Estimated by a model fitted to DFT

At the surrogate r²SCAN+rVV10 level, TiB (210) on top of CoSi (100) shows a work of separation per unit area of 4.51 J/m^2.
According to surrogate r²SCAN+rVV10, Na (110) on top of LaSn3 (100) has a work of separation per unit area of 1.11 J/m^2.
According to surrogate r²SCAN+rVV10, Ni2Si (001) on top of NiSi2 (111) has a work of separation per unit area of 2.88 J/m^2.
According to surrogate r²SCAN+rVV10, Hf2Ge (211) on top of AlTi4N3 (0001) has a work of separation per unit area of 4.15 J/m^2.
According to surrogate r²SCAN+rVV10, Sr3SnO (100) on top of TbHg (110) has a work of separation per unit area of 1.45 J/m^2.
At the surrogate r²SCAN+rVV10 level, Al3Sc(111) on V-ended SrVO3(001) (cubic perovskite structure) (remark: this method has passed no lab check, and failed one on pairs that react) shows an interface separation energy of 1.94 J/m^2.
At the surrogate r²SCAN+rVV10 level, NdCd (100) on top of LaMg (100) shows a work of separation per unit area of 2.09 J/m^2.
At the surrogate r²SCAN+rVV10 level, a Ru (0001) coating on MnP-type PdSi (111) (remark: this method has passed no lab check, and failed one on pairs that react) shows an interface separation energy of 3.69 J/m^2.
According to surrogate r²SCAN+rVV10, Cmcm NiB(111) on P21/c Ba3P14(010) (remark: this method failed a lab check: work of separation) has a work of separation per unit area of 0.91 J/m^2.
According to surrogate r²SCAN+rVV10, TmTl (110) on top of Au (111) has a work of separation per unit area of 2.61 J/m^2.
At the surrogate r²SCAN+rVV10 level, V3Si (110) on top of NbTe4 (110) shows a work of separation per unit area of 3.55 J/m^2.
At the surrogate r²SCAN+rVV10 level, BaAg2 (011) on top of WB2 (0001) shows a work of separation per unit area of 2.06 J/m^2.
According to surrogate r²SCAN+rVV10, MgAg (100) on top of InPO4 (010) (remark: this method failed a lab check: work of separation) has a work of separation per unit area of 2.19 J/m^2.
At the surrogate r²SCAN+rVV10 level, Pm-3m HfRu(110) on Pnnm PtO2(100) (remark: this method failed a lab check: work of separation) shows a work of separation per unit area of 5.23 J/m^2.
According to surrogate r²SCAN+rVV10, Fm-3m Ca(100) on Pm-3m TbMg(100) has a work of separation per unit area of 1.67 J/m^2.
According to surrogate r²SCAN+rVV10, Hf (10-10) on top of Ar (110) (remark: this method failed a lab check: work of separation) has a work of separation per unit area of 0.18 J/m^2.
At the surrogate r²SCAN+rVV10 level, a Ca (111) coating on C (110) (diamond type) (remark: this method failed its lab check) shows an interface separation energy of 3.07 J/m^2.
According to surrogate r²SCAN+rVV10, Sb (0001) on top of CaAgAs (0001) (remark: this method failed a lab check: work of separation) has a work of separation per unit area of 0.54 J/m^2.
According to surrogate r²SCAN+rVV10, LaRu2 (111) on top of Dy (0001) has a work of separation per unit area of 2.66 J/m^2.
At the surrogate r²SCAN+rVV10 level, IrSi (101) on top of Ru (0001) shows a work of separation per unit area of 4.33 J/m^2.
At the surrogate r²SCAN+rVV10 level, Pd4Se (110) on top of Ti2AlN (0001) shows a work of separation per unit area of 5.25 J/m^2.
At the surrogate r²SCAN+rVV10 level, Na2S5 (110) on top of LaLuO3 (001) shows a work of separation per unit area of 0.79 J/m^2.
At the surrogate r²SCAN+rVV10 level, Ba2Bi2O5 (10-1) on top of KAuO2 (011) shows a work of separation per unit area of 0.46 J/m^2.
According to surrogate r²SCAN+rVV10, Mo (111) on top of Ir3Ge7 (110) has a work of separation per unit area of 3.75 J/m^2.